Estimated by a model fitted to DFT

| Compound | Method | Remark | Work of separation W$_{sep}$ [J m-2] |
|---|---|---|---|
| Fdd2 Y3Ge5(010) on Pbca HfO2(010) | ML-r²SCAN+rVV10 | this method failed a lab check: work of separation | 1.91 |